amorphous 43.3WO3·28.9SiO2·24.7GeO2·3.1K2O was studied in ML-r2SCAN+rVV10 (remark: a learned potential made the glass), where its Young's modulus (Y) equals 38.5 GPa.
amorphous Fe77Co12B11 was studied in ML-r2SCAN meta-GGA (remark: a learned potential made the glass), where its formation energy E_f equals 0.07 eV atom⁻¹.
Within ML-r2SCAN meta-GGA, the (100) face of MnRu2Ge (Cmcm, #63) is found to have a surface energy σ of 2.00 J/m2.
The (100) face of SnAuTe (P213, #198) was studied in ML-r2SCAN+rVV10, where its surface energy σ equals 0.51 J/m2.
amorphous Si0.69Hf0.31O1.333N0.444 was studied in ML-r2SCAN with HSE06's shift (remark: a learned potential made the glass; this method failed a lab check), where its estimated E_Tauc equals 4.63 eV.
The (010) face of PbKAsS3 (Pmn21, #31) was studied in ML-r2SCAN+rVV10, where its ionization energy equals 4.79 eV.
Within ML-r2SCAN meta-GGA, Co3Hf on a SiO2 substrate (remark: a learned potential made the glass; this method failed a lab check) is found to have an effective work function of 3.99 eV.
Within ML-r2SCAN meta-GGA, Au in Ta at 900 K is found to have a free energy of grain boundary segregation of -0.52 eV.
amorphous 57.7SnO2·22.7In2O3·19.6SiO2 was studied in ML-r2SCAN+rVV10 (remark: a learned potential made the glass), where its formation energy E_f equals -1.95 eV atom⁻¹.
Tl3BiH6C12N13 (C2/c) was studied in ML-r2SCAN meta-GGA, where its estimated energy band gap equals 0.66 eV.
CsRbSiS3 (P-1, #2) was studied in ML-HSE06 hybrid DFT, where its estimated energy band gap equals 4.10 eV.
a Hf2Si(211) (I4/mcm)/GaS(0001) (R3m) stack was studied in ML-r2SCAN+rVV10 with HSE06 band edges (remark: this method failed a lab check), where its n-type SBH equals 0.73 eV.